Rough figures, taken from calculations and perturbed at random.

The approximate DFT-HSE06 association energy (energy cost of separating the pair) for neutral defects for a defect pair of substitutional As and substitutional P in diamond-cubic Ge (Fd-3m) is 0.54 eV.
As for Pt(111) on SiO2(001) (α-cristobalite structure), the Schottky barrier Φ_n with approximate r2SCAN+rVV10 with HSE06 band edges comes out at 4.47 eV.
Applied to a defect pair of a substitutional B impurity at the Si site and a C interstitial in 4H-CSi, approximate DFT-HSE06 gives the association energy (energy cost of separating the pair) for (B_Si-C_i)^- from B_Si^- + C_i^0 as about 2.07 eV.
If you need the ideal work of separation for PdHg (111) (P4/mmm) deposited on SnO (001) (P4/nmm) (remark: this method failed a lab check: work of separation), approximate r2SCAN+rVV10 gives about 1.10 J m⁻².
Checked the approximate r2SCAN+rVV10 ideal work of separation for Pm-3m TiTc(110) on R-3 MgPSe3(0001) (remark: this method failed a lab check: work of separation) and got 2.92 J m⁻².
Entry for a defect pair of a substitutional O impurity at the As site and a substitutional Zn impurity at the Ga site in zinc-blende AsGa: approximate DFT-r2SCAN relative energy of the most stable configuration found at 4.7 Å separation (q = 0, closest pair set to zero) = 0.37 eV.
With exchange and correlation described by approximate DFT-HSE06, the transition level ε(+/2-) measured down from the CBM for a defect pair of an O-site vacancy and a Si-site vacancy in O4SiZr (I41/amd) (remark: the host may rearrange around v_O–v_Si(+1); v_O–v_Si can rearrange into a lower defect) is about 3.85 eV.
